triclinic MgZnC<sub>8</sub>O<sub>8</sub>N<sub>12</sub>H<sub>20</sub>Cl<sub>4</sub> in P-1; ML-HSE06+D3; estimated band gap 5.73 eV